Machine-learning estimates, not calculations

beta-Si3N4 (space group P63/m), Al_Si-La_Si pair by estimated HSE06 → binding energy for E_F pinned at the valence band's top 0.62 eV
α-Al2O3, nearest-neighbor pair of substitutional manganese on the aluminum sublattice and a fluorine atom occupying an oxygen site by estimated HSE06 → fixed-charge binding energy (q = +2) -0.29 eV
diamond cubic Si (space group Fd-3m), single N atom replacing Si and one Mn atom in an interstitial position side by side by ML-HSE06 → charge-neutral pair binding energy 2.29 eV
wurtzite GaN, vacancy of N next to interstitial Ni by ML-estimated HSE06 → complex binding energy, v_N(+1) + Ni_i(0) → v_N–Ni_i(+1) 0.97 eV
periclase (MgO), C at a site normally held by O adjacent to Cr at an interstitial site by ML-estimated HSE06 → binding energy (positive if they attract) (C_O(-1) + Cr_i(+1) → C_O–Cr_i(0)) 2.45 eV
2H-WS2 (space group P63/mmc), Zr-on-W substitution in the first coordination shell of a single O atom replacing S by surrogate HSE06 → binding energy (positive if they attract) (O_S(0) + Zr_W(-2) → O_S–Zr_W(-2)) 0.44 eV
wurtzite AlN (space group P63mc), Ti at a site normally held by Al adjacent to a single Cr interstitial by ML-HSE06 → energy gain upon Ti_Al(0) + Cr_i(0) → Ti_Al–Cr_i(0) 1.04 eV
InGaZnO4 (space group P2/m), Ge_In-La_In pair, an ordered alloy by ML-estimated HSE06 → Fermi-level-dependent binding energy at the valence band's top 0.01 eV
monoclinic HfO2 (space group P21/c), complex of an extra, interstitial F atom and a Li interstitial by ML-estimated HSE06 → binding energy for F_i(-1) + Li_i(+1) → F_i–Li_i(0) 0.67 eV
orthorhombic Si2N2O, single Cl interstitial and one P atom in place of a host O atom side by side by estimated HSE06 → pair binding energy (P_O(+2) + Cl_i(+1) + h⁺ → P_O–Cl_i(+4)) 1.23 eV
zinc-blende GaSb (space group F-43m), nearest-neighbor pair of a vacant Sb site and Al in place of one Ga atom by surrogate HSE06 → reaction energy gain for Al_Ga(0) + v_Sb(+1) → Al_Ga–v_Sb(+1) 0.22 eV
zinc-blende InP, one Sn atom in place of a host In atom adjacent to the W-on-In substitution by ML-HSE06 → stabilization energy of the pair in Sn_In(+1) + W_In(+2) → Sn_In–W_In(+3) -0.54 eV
monoclinic ZrO2, single Fe interstitial paired with Ca at a site normally held by Zr at nearest-neighbour distance by surrogate HSE06 → neutral-state association energy 4.77 eV
2H-WSe2 (space group P63/mmc), complex of a Nb_W substitution and Ta on the W site by ML-predicted HSE06 → complex binding energy for total charge -1 -0.2 eV
zinc-blende GaP, O_P-K_i pair by ML-estimated HSE06 → charge-neutral pair binding energy 1.8 eV
diamond, Cl atom at an interstitial site beside a B atom occupying a C site by ML-estimated HSE06 → pair binding energy for a Fermi level at the valence band's top 2.04 eV
4H-SiC, Ca at a C site beside Bi substituting for C by surrogate HSE06 → charge-neutral pair binding energy 2.25 eV
zinc-blende GaAs, Sn in place of one Ga atom next to a Cl interstitial by surrogate HSE06 → binding energy when E_F lies at the conduction band's bottom 0.44 eV
β-Ga2O3, Mg occupying one Ga site directly beside one P atom in place of a host O atom by ML-predicted HSE06 → binding energy (Fermi level at mid-gap) 0.89 eV
low quartz (SiO2), nearest-neighbour pair of the Cu_i defect and a single F interstitial by ML-HSE06 → charge-neutral pair binding energy 5.87 eV
HfZrO4 (space group Pc), Ti at a Hf site paired with a Mn_i interstitial, an ordered alloy by ML-HSE06 → binding energy (positive if they attract) (Fermi level at the host's own trapped hole's level) 0.63 eV
anatase (TiO2), 1NN complex of Sr at a site normally held by Ti with Mg occupying one Ti site by ML-HSE06 → binding energy (positive if they attract) (Mg_Ti(0) + Sr_Ti(0) → Mg_Ti–Sr_Ti(0)) 0.91 eV
cuprite (Cu2O), Be-on-Cu substitution next to C at an interstitial site by estimated HSE06 → binding energy for Be_Cu(+1) + C_i(-1) → Be_Cu–C_i(0) 1.85 eV
bixbyite Y2O3, nearest-neighbor pair of interstitial Li and the Y vacancy by ML-HSE06 → charge-neutral pair binding energy 5.1 eV